Machine-learning estimates, not calculations

When an In(101)/SiC(110) [F4̄3m] stack is calculated with surrogate r2SCAN+rVV10 (remark: this method failed a lab check: work of separation), the work of separation per unit area is 1.73 J/m^2.
When a tetragonal MoO₂(001)/BaS₃(001) stack is calculated with surrogate r2SCAN+rVV10 (remark: this method failed a lab check: work of separation), the work of separation per unit area is 1.32 J/m^2.
We ran surrogate r2SCAN+rVV10 on a Zr₂Se(110)/CoSi₂(111) stack and found that its work of separation per unit area is 3.66 J/m^2.
We ran surrogate r2SCAN+rVV10 on a BaPdS₂(010)/InGaN₂(010) [wurtzite (10-10)] stack and found that its work of separation per unit area is 1.6 J/m^2.
We ran surrogate r2SCAN+rVV10 on a Mg(101̄0)/Sr₂Si(001) stack (remark: this method failed a lab check: work of separation) and found that its work of separation per unit area is 0.99 J/m^2.
When R-3m Sr2NI(10-14) on P3121 Te(10-10) is calculated with surrogate r2SCAN+rVV10, the work of separation per unit area is 0.59 J/m^2.
When a LaSn₃(110)/Mo₃Ge(110) stack is calculated with surrogate r2SCAN+rVV10, the work of separation per unit area is 3.67 J/m^2.
When P4/mmm TiAl(101) on Pnma Mg2SiO4(100) is calculated with surrogate r2SCAN+rVV10 (remark: this method failed a lab check: work of separation), the work of separation per unit area is 1.12 J/m^2.
When a SrMg(110)/Pb(100) stack is calculated with surrogate r2SCAN+rVV10, the work of separation per unit area is 1.26 J/m^2.
When a TiSi₂(010) [Cmcm]/AlB2-type YSi₂(101̄0) stack is calculated with surrogate r2SCAN+rVV10, the work of separation per unit area is 2.49 J/m^2.
When an IrO₂(100)/TiRe(100) stack is calculated with surrogate r2SCAN+rVV10, the work of separation per unit area is 5.36 J/m^2.
We ran surrogate r2SCAN+rVV10 on a Hf₂Te(001)/SrNb₄O₆(001) stack and found that its work of separation per unit area is 0.97 J/m^2.
When a KAuO₂(010)/MgH₂(100) stack is calculated with surrogate r2SCAN+rVV10, the work of separation per unit area is 0.11 J/m^2.
When Ce(001) in contact with ZnWO₄(010) (wolframite type) is calculated with surrogate r2SCAN+rVV10 (remark: this method failed a lab check: a work of adhesion's change between two substrates), the interface separation energy is 2.37 J/m^2.
We ran surrogate r2SCAN+rVV10 on a Ti₃Se₄(101̄0)/VB₂(101̄2) stack and found that its work of separation per unit area is 2.13 J/m^2.
We ran surrogate r2SCAN+rVV10 on Pt₃Sn(111) in contact with SnO₂(110) (rutile type) (remark: this method failed a lab check: a work of adhesion's change between two substrates) and found that its interface separation energy is 1.39 J/m^2.
When a Ti₃AlN(110)/LaZn(110) stack is calculated with surrogate r2SCAN+rVV10, the work of separation per unit area is 2.71 J/m^2.
When R-3m Bi(0001) on P6/mmm SrPd5(10-10) is calculated with surrogate r2SCAN+rVV10, the work of separation per unit area is 2.19 J/m^2.
We ran surrogate r2SCAN+rVV10 on Hf(0001) in contact with TaC(001) (rock salt type) (remark: this method has passed no lab check, and failed one on pairs that react) and found that its interface separation energy is 3.57 J/m^2.
We ran surrogate r2SCAN+rVV10 on a Cr(110)/TiSi(110) stack and found that its work of separation per unit area is 3.29 J/m^2.
When Pm-3m LaPd3(100) on Fm-3m YSe(100) is calculated with surrogate r2SCAN+rVV10, the work of separation per unit area is 2.57 J/m^2.
When a LuS(100)/tetragonal ZrO₂(100) stack is calculated with surrogate r2SCAN+rVV10 (remark: this method failed a lab check: work of separation), the work of separation per unit area is 1.37 J/m^2.
We ran surrogate r2SCAN+rVV10 on a TiW(100) [bcc (100)]/RbLaO₂(0001) stack (remark: this method failed a lab check: work of separation) and found that its work of separation per unit area is 0.36 J/m^2.
We ran surrogate r2SCAN+rVV10 on Fd-3m LaNi2(100) on Fm-3m Cu(110) and found that its work of separation per unit area is 3.06 J/m^2.
We ran surrogate r2SCAN+rVV10 on a PrScO₃(100)/KPrTe₂(101̄4) stack and found that its work of separation per unit area is 0.71 J/m^2.
We ran surrogate r2SCAN+rVV10 on P6/mmm YSi2(10-11) on P-43m Cu3NbSe4(110) (remark: this method failed a lab check: work of separation) and found that its work of separation per unit area is 0.92 J/m^2.
We ran surrogate r2SCAN+rVV10 on a PtP₂(100)/CuGaO₂(011̄2) stack and found that its work of separation per unit area is 1.14 J/m^2.
We ran surrogate r2SCAN+rVV10 on a FeNi₃(100)/BaTiF₆(101̄0) stack (remark: this method failed a lab check: work of separation) and found that its work of separation per unit area is 0.66 J/m^2.
We ran surrogate r2SCAN+rVV10 on an YbSi₂(101̄1)/Sr₄As₂O(101) stack (remark: this method failed a lab check: work of separation) and found that its work of separation per unit area is 0.9 J/m^2.
We ran surrogate r2SCAN+rVV10 on a hexagonal NbN(101̄0)/CdAs₂(100) stack (remark: this method failed a lab check: work of separation) and found that its work of separation per unit area is 0.68 J/m^2.
We ran surrogate r2SCAN+rVV10 on a Co₂FeAl(110)/Ba₂MgWO₆(111) stack (remark: this method failed a lab check: work of separation) and found that its work of separation per unit area is 0.77 J/m^2.
When P42/mnm Ti2N(110) on Pnma ZrPtGe(001) is calculated with surrogate r2SCAN+rVV10, the work of separation per unit area is 4.38 J/m^2.